Surrogate-model predictions

With estimated HSE, we obtain for interstitial tungsten ($\mathrm{W_{i}}$) diffusion in ordered crystalline IGZO [P2/m] (doubly positive) a migration barrier of 1.48 eV. Calculations on interstitial germanium ($\mathrm{Ge_{i}}$) diffusion in rock-salt magnesium oxide [Fm$\bar{3}$m] (doubly negative) with estimated r²SCAN yield a migration barrier of 1.19 eV. Calculations on interstitial sulfur ($\mathrm{S_{i}}$) diffusion in diamond-cubic carbon [Fd$\bar{3}$m] (doubly negative) with surrogate r²SCAN yield a migration barrier of 3.8 eV. With ML-HSE, we obtain for interstitial chromium ($\mathrm{Cr_{i}}$) diffusion in zinc-blende boron arsenide [F$\bar{4}$3m] (net charge 0) a migration barrier of 2.5 eV. With surrogate HSE, we obtain for migration of the $\mathrm{Mo_{Cd}}$–$\mathrm{V_{Cd}}$ pair in zinc-blende cadmium telluride [F$\bar{4}$3m] (singly negative) a migration barrier of 1.6 eV. With ML-HSE, we obtain for interstitial copper ($\mathrm{Cu_{i}}$) diffusion in wurtzite gallium nitride [P6$_3$mc] (doubly positive) a migration barrier of 0.88 eV. Calculations on interstitial lanthanum ($\mathrm{La_{i}}$) diffusion in bulk 2H-tungsten diselenide [P6$_3$/mmc] (triply positive) with surrogate HSE yield a migration barrier of 1.58 eV. With ML-estimated HSE, we obtain for migration of the $\mathrm{Y_{Hf}}$–$\mathrm{V_{Hf}}$ pair in polar orthorhombic hafnium oxide [Pca2$_1$] (net charge -5) a migration barrier of 2.92 eV.